Machine-learning estimates, not calculations

compound & method & remark & work of separation [J/m²] \\
\hline
rock-salt InTe(111) grown on orthorhombic Nb$_2$C(100) & ML-estimated r2SCAN+rVV10 & - & 2.3 \\
Ni(001)/LaOBr(001) interface & ML-estimated r2SCAN+rVV10 & this method failed a lab check: a work of adhesion's change between two substrates & 0.7 \\